Crystal, Space group, System, Method, Remark, Result
(211) Fe3AlC surface, Pm-3m, -, ML-r2SCAN meta-GGA, -, surface energy 2.13 J/m2
Ag2Ge2Si3P6, I-42m, -, ML-r2SCAN meta-GGA, -, formation energy -0.09 eV/atom
ScGa3N4, Cm, Mg at the Ga position, ML-HSE06 hybrid DFT, further charges may be stable, transition level above valence band (0/-1) 0.44 eV
Ca2AlNbO6, R-3, -, ML-r2SCAN meta-GGA, -, estimated band gap 3.84 eV
TiRhY2, P4/mmm, -, ML-r2SCAN meta-GGA, -, formation energy -0.38 eV/atom
single-layer PtS2 supported on NbSe2, -, -, ML-r2SCAN+rVV10 with HSE06 band edges, this method failed a lab check, electron barrier 1.40 eV
Th2Zr2Ag2O, R3m, -, ML-r2SCAN meta-GGA, -, estimated band gap 0.00 eV
amorphous Si16.2Y15.8Al4.8O63.2, -, -, ML-HSE06 hybrid DFT, a learned potential made the glass, estimated gap with tail states 5.68 eV
CsNi4(AsO4)3, P-4m2, -, ML-r2SCAN+U, -, electron effective mass 0.46 m_e
Tl(0001) on SrF2(111) (fluorite structure), -, -, ML-r2SCAN+rVV10, this method failed a lab check, work of separation 0.31 J/m²
NbRe5Te8, P-1, -, ML-r2SCAN+rVV10, -, bulk modulus 47.5 GPa
La2WO6, I41/acd, interstitial W, ML-HSE06 hybrid DFT, further charges may be stable, transition level above valence band (+1/0) 3.76 eV
BaAl4O7, Pmn21, Al vacancy, ML-r2SCAN with HSE06 band edges, further charges may be stable, transition level above valence band (+1/0) 1.62 eV
(111) KCuSb2 surface, P4/nmm, -, ML-r2SCAN+rVV10, -, surface energy 0.43 J/m2
ZrCr2/AlN(000-1) stack, -, -, ML-r2SCAN with HSE06 band edges, this method failed a lab check, electron barrier 1.73 eV
BaPtBi, P-6m2, "Pt–Bi antisite pair, charge: 0", ML-r2SCAN+rVV10, -, energy to exchange two nearby atoms 1.29 eV
(112) VI surface, Imm2, from the bulk band edges, ML-r2SCAN+rVV10, -, ionization potential 4.62 eV
monoclinic BiSe2(100) on top of hexagonal NiSb(10-11), -, -, ML-r2SCAN+rVV10, this method failed a lab check, work of separation 1.57 J/m²
UPd2Ga, P63/mmc, (11-20) surface, ML-GGA-PBEsol, -, surface energy 1.56 J/m2
C2N2Se, Cmce, "Se–N antisite pair, charge: 0", ML-r2SCAN meta-GGA, -, energy to exchange two nearby atoms 2.41 eV
Ag2HgSiTe2S2, C2, "Ag vacancy, in the growth that favours it most", ML-r2SCAN+rVV10 with HSE06 band edges, further charges may be stable, formation energy with Fermi level in mid gap 0.17 eV
Pb0.5Ba0.5TiO3–KTaO3 heterointerface (substrate: La0.5Y0.5ScO3(001)), -, -, an ML model of a dielectric-dependent hybrid + SOC, this method failed a lab check, electron barrier from the first layer into the second 0.27 eV
single-layer GaSe supported on Re(10-10), -, -, ML-r2SCAN+rVV10 with HSE06 band edges, this method failed a lab check, electron barrier 1.12 eV
Ti3Zr electrode on a-SiO2, -, -, ML-r2SCAN meta-GGA, a learned potential made the glass; this method failed a lab check, effective work function 3.72 eV
TiPt3/ZnTe(001) stack, -, -, ML-r2SCAN with HSE06 band edges, this method failed a lab check, electron barrier 1.43 eV
"CaF2-type NiSi2(110) contact to rhombohedral KSmS2(0001), fit 2", -, -, ML-r2SCAN+rVV10 with HSE06 band edges, this method failed a lab check; 4f levels left out, electron barrier 2.81 eV
gadolinium fluoride sulfate (Gd(SO4)F), Pnma, -, ML-r2SCAN meta-GGA, -, electron effective mass 31 m_e
ScH2/O-terminated diamond(111) stack, -, -, ML-r2SCAN with HSE06 band edges, this method failed a lab check, electron barrier 3.89 eV
W, Pm-3n, dilute Ag solute, ML-r2SCAN meta-GGA, -, heat of solution from its element 2.36 eV
RuZrSb4C6O6F26, P1, -, ML-HSE06 hybrid DFT, -, estimated band gap 3.54 eV
"amorphous germanium-antimony-tellurium (12 at.% Ge, 22 at.% Sb and 66 at.% Te)", -, -, ML-r2SCAN meta-GGA, a learned potential made the glass, static dielectric constant 40.3
Hf3Mg2Pd3Pb, Amm2, -, ML-r2SCAN meta-GGA, -, bulk modulus 118 GPa